Surrogate-model predictions

| Compound | Functional | Ideal work of separation [J m⁻²] |
|---|---|---|
| Bi2GeTe4(0001)/SrSe(100) junction | surrogate r²SCAN+rVV10 | 0.3 |
| cubic CdS(110)/Ba2In2O5(100) junction | surrogate r²SCAN+rVV10 | 1.76 |